# Learned estimates of DFT results for materials that may not exist

With ML-r2SCAN, we obtain for hexagonal Ca5O(PO4)3 (space group P63/m) a vibrational free energy at 1000 K of -185 meV atom⁻¹.
Calculations on tetragonal AgMg2LuS4 (space group I-42m) with ML-r2SCAN yield a vibrational free energy at 1000 K of -376 meV atom⁻¹.
Calculations on Na2SrMg3H8N6 (space group P21/c) with ML-r2SCAN yield an elastic stiffness constant C13 of 22 GPa.
With ML-r2SCAN, we obtain for Ca2SiB2S7 (space group P-421m) a zero-point energy of 56.9 meV atom⁻¹.
Calculations on monoclinic niobium pentoxide (Nb2O5) (space group Cm) with ML-r2SCAN yield a hole-polaron binding energy Eb of 327 meV.
With ML-r2SCAN, we obtain for Cu2ZnSn4 (space group R-3m) an average speed of sound of 2.16 km s⁻¹.
With ML-r2SCAN, we obtain for orthorhombic lithium orthoniobate (Li3NbO4) (space group Pmn21) a r2SCAN band gap without spin-orbit coupling of 5.74 eV.
With ML-r2SCAN+U+rVV10, we obtain for triclinic C7H9CoBrO7 (space group P-1) a ∂Eg/∂p of -63 meV/GPa.
Calculations on hexagonal Au3Pd2PtIn3 (space group P-62m) with ML-r2SCAN yield an imaginary dielectric function ε2 (interband only) at 1.5 eV of 16.0.
Calculations on amorphous 39.9Bi2O3–37.8GeO2–15.4WO3–7SnO2 (mol%) with ML-r2SCAN+rVV10 (remark: a learned potential made the glass) yield a mean bond length ⟨d⟩ of 2.130 Å.
Calculations on LiInCuRh (space group Imma) with ML-r2SCAN yield an average interband ε₂ between 800 and 2500 nm of 26.9.
With ML-r2SCAN+U, we obtain for orthorhombic strontium phosphate (Sr3(PO4)2) (space group Cmce) (calculated at 300 K) a CV per unit volume of 2.16 MJ/(m³ K).
With ML-r2SCAN+rVV10 with HSE06 band edges, we obtain for P42/mnm MgF2(110) on Pca21 ZrO2(100) a conduction-band edge of MgF2 above that of ZrO2 of 1.67 eV.
Calculations on monoclinic Tb3Gd3Sc2N2 (space group P21/m) with ML-r2SCAN yield an elastic stiffness constant C11 of 112 GPa.
With ML-r2SCAN+rVV10, we obtain for orthorhombic BaHoAgSe2S (space group Cmcm) (calculated at 300 K) a lattice thermal diffusivity of 1.48 mm²/s.
Calculations on hexagonal Li2TaNbO4 (space group P-6m2) with ML-r2SCAN shifted to the HSE06 gap yield an α_direct at λ = 589 nm of 0.0 per μm.